Estimates for ideal, clean interfaces

Fm-3m TiC(100) on Fm-3m Rb2PbCl6(100) by ML-r2SCAN+rVV10 (remark: this method failed a lab check: work of separation) → interfacial work of separation 0.25 J/m2
Pt(110) (Fm-3m)/Sc2Si2O7(110) (C2/m) junction by ML-r2SCAN+rVV10 (remark: this method failed a lab check: work of separation) → interfacial work of separation 1.13 J/m2
NiAl(110) (Pm-3m)/WB(001) (I4_1/amd) junction by ML-r2SCAN+rVV10 → interfacial work of separation 3.89 J/m2
P4/nmm BiOBr(001) on P-3m1 CaZn2P2(10-11) by ML-r2SCAN+rVV10 → interfacial work of separation 0.39 J/m2
P63/mmc MoSe2(0001) on P-3m1 CaCd2As2(0001) by ML-r2SCAN+rVV10 → interfacial work of separation 0.43 J/m2
CaSnO3(10-14) (R-3)/BaTiO3(010) (Amm2) junction by ML-r2SCAN+rVV10 → interfacial work of separation 1.66 J/m2
CuSe2(010) (Pnnm)/Sc4C3(110) (I-43d) junction by ML-r2SCAN+rVV10 (remark: this method failed a lab check: work of separation) → interfacial work of separation 3.7 J/m2
Pd3Sn(100) (Pm-3m)/Nb3B2(100) (P4/mbm) junction by ML-r2SCAN+rVV10 → interfacial work of separation 4.19 J/m2
Fm-3m HoS(100) on I4/mmm Sr2ZnN2(110) by ML-r2SCAN+rVV10 (remark: this method failed a lab check: work of separation) → interfacial work of separation 1.18 J/m2
Cmcm TiSi2(001) on F-43m InSb(110) by ML-r2SCAN+rVV10 (remark: this method failed a lab check: work of separation) → interfacial work of separation 1.08 J/m2
MnP-type NiGe(011)–Co(0001) interface by ML-r2SCAN+rVV10 (remark: this method has passed no lab check, and failed one on pairs that react) → interfacial work of separation 2.96 J/m2
Sb2Te3(0001) (R-3m)/HfSe3(10-1) (P2_1/m) junction by ML-r2SCAN+rVV10 → interfacial work of separation 0.29 J/m2